Estimated by a model fitted to DFT

Compound & Space group & Case & Theory & Remark & Result \\
\hline
cubic BAs & F-43m & Ca_B-Cd_B pair & ML-predicted HSE06 & - & binding energy (positive if they attract) (Fermi level at the valence band's top) 0.53 eV \\
bixbyite In2O3 & Ia-3 & Na substituting for In in the first coordination shell of the F interstitial & ML-predicted HSE06 & shallow levels aren't counted & position of the +1/0 level above the VBM 0.37 eV \\
Ga2O3 & C2/m & Sb substituting Ga and migrating via a Ga vacancy [-1], β-phase & estimated r2SCAN & - & migration barrier 3.01 eV \\
C & Fd-3m & Si_C-C_i complex & estimated HSE06 & shallow levels aren't counted & depth of the 0/-1 level below the CBM 1.97 eV \\
alpha-quartz SiO2 & - & silver substituting for silicon next to gallium at a silicon site & ML-predicted HSE06 & shallow levels aren't counted & E(-3/-4) − E_VBM 5.18 eV \\
monoclinic HfO2 & P21/c & In at a site normally held by Hf and the C-on-Hf substitution side by side & ML-estimated HSE06 & - & equilibrium binding energy at the host's own trapped hole's level 0.59 eV \\
Si-I & - & 1NN complex of interstitial C with interstitial Cu & ML-predicted HSE06 & shallow levels aren't counted & CBM-referenced depth of ε(0/-1) 0.34 eV \\
CaF2 & - & +1 state of mobile interstitial Sb, fluorite-type & ML-r2SCAN & - & migration barrier 1.17 eV \\
rutile GeO2 & - & Sb_Ge-Ni_i complex & ML-predicted HSE06 & - & pair binding energy at total charge +3 -0.93 eV \\
2H-AlN & - & single Li atom replacing Al as a nearest neighbour of substitutional Ga on the N site & surrogate HSE06 & shallow levels aren't counted & (0/-1) level measured from the valence band maximum 3.11 eV \\
zinc-blende GaP & F-43m & I_P-V_P pair & ML-HSE06 & - & binding energy with pair and constituents neutral 1.84 eV \\
h-BN & - & complex of the N vacancy and a Co_i interstitial & surrogate HSE06 & - & charge-conserving binding energy for v_N(-1) + Co_i(+1) → v_N–Co_i(0) 3.6 eV \\
β-Si3N4 & - & Zn_Si-V_N complex & ML-predicted HSE06 & - & binding energy (Fermi level at the valence band's top) 2.46 eV \\
fluorite CeO2 & - & Fe on the Ce sublattice with N on the O sublattice as its nearest neighbour & ML-estimated HSE06 & shallow levels aren't counted & +4/+3 thermodynamic level (from VBM) 1.14 eV \\
HfZrO4 & Pc & Cd on Hf's site next to Cd on Zr's site, an ordered alloy & ML-estimated HSE06 & shallow levels aren't counted & location of ε(0/-1) above the valence band edge 0.99 eV \\
hexagonal GaN & - & Al substituting for Ga adjacent to Na occupying one Ga site & ML-predicted HSE06 & - & binding energy, neutral complex from neutral partners 0.09 eV \\
ZnTe & - & diffusing Fe interstitials [+3], zinc-blende & ML-estimated r2SCAN & - & hopping barrier for long-range diffusion 0.72 eV \\
bixbyite Y2O3 & - & nearest-neighbour pair of a vacancy on the O sublattice and the K_i defect & estimated HSE06 & - & pair binding energy at total charge +3 -0.33 eV \\
4H-SiC & - & Cl on C's site next to Sc on Si's site & surrogate HSE06 & - & association energy for Cl_C(+2) + Sc_Si(-1) → Cl_C–Sc_Si(+1) 1.81 eV \\
zinc-blende InP & F-43m & Ga_In-V_P complex & ML-estimated HSE06 & - & reaction energy gain for Ga_In(0) + v_P(+1) → Ga_In–v_P(+1) 0.2 eV \\
SnO & P4/nmm & migration of interstitial Pt, tetragonal, charge 0 & ML-estimated HSE06 & - & long-range migration barrier 0.95 eV \\
monoclinic ZrO2 & - & extra C atom between lattice sites immediately neighbouring Ag occupying one Zr site & ML-HSE06 & shallow levels aren't counted & transition level below conduction band (+1/-2) 1.73 eV \\
hexagonal La2O3 & - & vacancy-assisted K on La sites (with V_La), q = -5 & surrogate r2SCAN & - & kinetic barrier to long-range diffusion 1.89 eV \\
2H-MoS2 & P63/mmc & Ti_Mo substitutional defect with the Mn interstitial as its nearest neighbour & ML-predicted HSE06 & - & pair binding energy at total charge 0 2.06 eV \\
α-Al2O3 & - & nearest-neighbor pair of titanium replacing an aluminum atom and substitutional sulfur on the oxygen sublattice & ML-predicted HSE06 & - & energy lowering upon pairing, S_O(+4) + Ti_Al(+1) → S_O–Ti_Al(+5) -1.22 eV \\
zinc-blende GaAs & - & Cl at an interstitial site immediately neighbouring the Fe_i defect & estimated HSE06 & shallow levels aren't counted & 0/-1 charge-state transition energy above the VBM 1.07 eV \\
rock-salt MgO & - & Mg-on-O substitution paired with Fe at an interstitial site at nearest-neighbour distance & surrogate HSE06 & shallow levels aren't counted & (+2/+1) level measured from the valence band maximum 3.38 eV \\
ZnSe & F-43m & W on interstitial sites, q = +3, zinc-blende & ML-estimated r2SCAN & - & migration enthalpy 1.34 eV \\